Estimated by a model fitted to DFT

According to surrogate r2SCAN, interstitial antimony diffusion in HfSiO4 (I41/amd) (zircon-type, charge +5) has a migration enthalpy of 1.93 eV.